Estimates, from a fitted model

Columns: ML-estimated band gap [electron-volts]; ML-estimated thermal conductivity [W/(m K)]; ML-estimated enthalpy of formation from the elements [eV/atom]
S0.91Te0.09 = 2.3, 1.30, -0.02
Ca0.88Sn0.12O = 4.8, 4.03, -3.1
Na2SrSiS4 = 4.3, 1.53, -1.6
Rb2Li2GeS4 = 3.5, 1.04, -1.3
CdGa2S3.97Se0.03 = 3.4, 2.38, -0.9
K2MnP2S6 = 2.7, 1.34, -0.9
silver indium aluminum selenide (AgIn0.26Al0.74Se2) = 2.2, 0.470, -0.65
TbIn2Cl0.65Br0.35O4 = 3.5, 2.41, -2.5